Estimates from a network trained on simulations for real and hypothetical materials (not calculations):

[ML-DFT (r2SCAN)] monoclinic SnAlPt2 (P2_1/m, No. 11): plasma frequency = 6.08 eV
[ML-r2SCAN+rVV10] tetragonal In2TeSe4 (110) surface (I4/m, No. 87): surface energy = 0.37 J/m2
[ML-hybrid DFT (HSE06)] a-Si27.7Sr6.4Ti1.4O64.5 (remark: a learned potential made the glass): estimated gap with tail states = 4.82 eV
[ML-r2SCAN+rVV10] orthorhombic CdY2Se4 (010) surface (Imma, No. 74): ionization potential = 5.71 eV
[ML-DFT (r2SCAN)] Ba3Sr2La10Si10O35F10 (P21/c), (10-1) surface, from the bulk band edges: ionization potential = 6.16 eV
[an ML model of a learned potential] a-Si–La–Al–O–N (17.9 at.% Si, 15.1 at.% La, 6.7 at.% Al, 44 at.% O and 16.3 at.% N): density = 4.40 g/cm³
[ML-HSE06+SOC] Ga0.25In0.75P/Hg0.5Zn0.0625Mg0.4375Se heterojunction, pseudomorphic on GaAs(001) (remark: this method failed a lab check): electron barrier from the first layer into the second = -0.61 eV
[ML-r2SCAN+rVV10] orthorhombic ZnSr2AsP (001) surface (Pmmn, No. 59): surface energy = 0.64 J/m2